Estimates for ideal, clean interfaces

Calculations on a tetragonal TiAl3(112)/rhombohedral Fe2O3(01-12) junction with ML-predicted r²SCAN+rVV10 (remark: this method failed a lab check: work of separation) yield a work of separation per unit area of 2.33 J m⁻².
Calculations on P63mc AlN(11-20) on Cmc21 K2S3(010) with ML-predicted r²SCAN+rVV10 yield a work of separation per unit area of 0.82 J m⁻².
Calculations on a tetragonal CdSnAs2(101)/cubic antiperovskite Na3OCl(110) junction with ML-predicted r²SCAN+rVV10 yield a work of separation per unit area of 0.75 J m⁻².
Calculations on an oP10-CrB4(101)/cubic ZrC(100) junction with ML-predicted r²SCAN+rVV10 yield a work of separation per unit area of 3.18 J m⁻².
With ML-predicted r²SCAN+rVV10, we obtain for a cubic SrTl(111)/tetragonal Pt2Si(112) junction a work of separation per unit area of 2.27 J m⁻².
Calculations on an orthorhombic FeB(110)/cubic SnF3(100) junction with ML-predicted r²SCAN+rVV10 (remark: this method failed a lab check: work of separation) yield a work of separation per unit area of 0.54 J m⁻².
Calculations on a tetragonal LaCuOSe(100)/rhombohedral RbDyS2(10-14) junction with ML-predicted r²SCAN+rVV10 yield a work of separation per unit area of 1.07 J m⁻².
With ML-predicted r²SCAN+rVV10, we obtain for P63/mcm Ti5Si3(0001) on P63/mmc Cr2AlC(0001) a work of separation per unit area of 5.04 J m⁻².
With ML-predicted r²SCAN+rVV10, we obtain for a hexagonal ZrB2(11-20)/orthorhombic Bi2TeO6(110) junction (remark: this method failed a lab check: work of separation) a work of separation per unit area of 3.78 J m⁻².
Calculations on a CsCl-type HoRh(100)/rhombohedral YOF(0001) junction with ML-predicted r²SCAN+rVV10 (remark: this method failed a lab check: work of separation) yield a work of separation per unit area of 0.9 J m⁻².
With ML-predicted r²SCAN+rVV10, we obtain for a cubic Nb3Pt(110)/cubic Y2O3(110) junction (remark: this method failed a lab check: work of separation) a work of separation per unit area of 2.21 J m⁻².
Calculations on P4/nmm ThOTe(001) on Fm-3m LiF(100) with ML-predicted r²SCAN+rVV10 yield a work of separation per unit area of 0.24 J m⁻².
With ML-predicted r²SCAN+rVV10, we obtain for a cubic ThN(110)/tetragonal WB(001) junction a work of separation per unit area of 2.6 J m⁻².
With ML-predicted r²SCAN+rVV10, we obtain for a face-centered cubic Pt(100)/hexagonal PtSn(10-11) junction a work of separation per unit area of 3.49 J m⁻².
With ML-predicted r²SCAN+rVV10, we obtain for P63/mmc AuSn(0001) on I4/mcm Cr5B3(112) a work of separation per unit area of 3.22 J m⁻².
Calculations on a tetragonal Nb3B2(110)/orthorhombic Y4C5(010) junction with ML-predicted r²SCAN+rVV10 yield a work of separation per unit area of 4 J m⁻².
Calculations on an orthorhombic Cr3C2(100)/cubic Pd3Sn(110) junction with ML-predicted r²SCAN+rVV10 yield a work of separation per unit area of 3.69 J m⁻².
Calculations on a cubic Ar(110)/monoclinic InNbO4(110) junction with ML-predicted r²SCAN+rVV10 yield a work of separation per unit area of 0.21 J m⁻².
With ML-predicted r²SCAN+rVV10, we obtain for an orthorhombic perovskite BaTiO3(100)/cubic MgSe2(100) junction a work of separation per unit area of 0.56 J m⁻².
Calculations on a rhombohedral Al6Ge5(10-11)/hexagonal GaN(11-20) junction with ML-predicted r²SCAN+rVV10 yield a work of separation per unit area of 2.44 J m⁻².
Calculations on TiN(001) on OsB2(110) with ML-predicted r²SCAN+rVV10 (remark: this method has passed no lab check, and failed one on pairs that react) yield an interface separation energy of 2.07 J m⁻².
With ML-predicted r²SCAN+rVV10, we obtain for Pa-3 CuS2(100) on Pnnm FeP2(101) (remark: this method failed a lab check: work of separation) a work of separation per unit area of 1.83 J m⁻².
With ML-predicted r²SCAN+rVV10, we obtain for a hexagonal Hf(10-10)/cubic FeCo(110) junction a work of separation per unit area of 4.25 J m⁻².
With ML-predicted r²SCAN+rVV10, we obtain for an α-Al(110)/tetragonal BaSrTi2O6(100) [perovskite (110)] junction (remark: this method failed a lab check: work of separation) a work of separation per unit area of 1.7 J m⁻².
With ML-predicted r²SCAN+rVV10, we obtain for a tetragonal BaS3(001)/cubic CdTe(110) junction a work of separation per unit area of 0.38 J m⁻².
Calculations on Fm-3m DyH2(110) on Fd-3m HfMo2(100) with ML-predicted r²SCAN+rVV10 yield a work of separation per unit area of 2.89 J m⁻².
Calculations on a B2 TmTl(110)/tetragonal ZnSnAs2(110) junction with ML-predicted r²SCAN+rVV10 (remark: this method failed a lab check: work of separation) yield a work of separation per unit area of 1.63 J m⁻².
Calculations on a hexagonal AuSn(0001)/rhombohedral Sb(0001) junction with ML-predicted r²SCAN+rVV10 yield a work of separation per unit area of 1.2 J m⁻².
With ML-predicted r²SCAN+rVV10, we obtain for a tetragonal CuAl2(101)/trigonal CaI2(0001) junction (remark: this method failed a lab check: work of separation) a work of separation per unit area of 0.2 J m⁻².
With ML-predicted r²SCAN+rVV10, we obtain for Fd-3m LaMg2(110) on Fd-3m ZrW2(110) a work of separation per unit area of 3.18 J m⁻².
With ML-predicted r²SCAN+rVV10, we obtain for Tl(0001) on Nb2O5(110) (remark: this method failed a lab check: a work of adhesion's change between two substrates) an interface separation energy of 0.63 J m⁻².
With ML-predicted r²SCAN+rVV10, we obtain for an orthorhombic ScGe(111)/tetragonal MoSi2(001) junction a work of separation per unit area of 2.29 J m⁻².